These calculated values have been blurred a little, so none is exact

{"compound": "alpha-Al2O3", "system": "Cu–Mg defect pair (Cu_i–Mg_Al)", "method": "approximate HSE06", "remark": "Mg_Al–Cu_i can rearrange into a lower defect", "complex binding energy (energy released on pairing) for EF = Ev + Eg/2 [eV]": 0.77}
{"compound": "tetragonal HfSiO4", "space_group": "I41/amd", "system": "vacancy–N defect pair (V_O–N_O)", "method": "approximate HSE06", "complex binding energy (energy released on pairing) for N_O⁺¹ + V_O⁺² → (N_O-V_O)⁺³ [eV]": -0.01}
{"compound": "o-HfO2", "space_group": "Pca21", "system": "Si–N defect pair (Si_Hf–N_O)", "method": "approximate HSE06", "remark": "some electrons of N_O–Si_Hf(-2) may be the host's own", "trap level Et − Ev (-2/-1) [eV]": 5.66}
{"compound": "zinc blende ZnSe", "system": "interstitial Mn (Mn_i) diffusion, q=+2, unpaired electrons: 5", "method": "approximate r2SCAN", "migration energy (Em) for three-dimensional transport [eV]": 0.3}
{"compound": "cubic CdTe", "system": "vacancy–F defect pair (V_Cd–F_Te)", "method": "approximate HSE06", "complex binding energy (energy released on pairing) for F_Te⁺¹ + V_Cd⁻² → (F_Te-V_Cd)⁻¹ [eV]": 1.24}
{"compound": "alpha-quartz SiO2", "space_group": "P3221", "system": "Zr on Si's site next to interstitial H", "method": "approximate HSE06", "trap level Et − Ev (-1/+1) [eV]": 5.19}
{"compound": "4H-SiC", "system": "O–Ge defect pair (O_C–Ge_Si)", "method": "approximate HSE06", "complex binding energy (energy released on pairing) for neutral pair from neutral constituents [eV]": 0.44}
{"compound": "orthorhombic Si2N2O", "system": "interstitial Zn (Zn_i) diffusion, q=0", "method": "approximate HSE06", "Em along [0 0 1] [eV]": 0.8}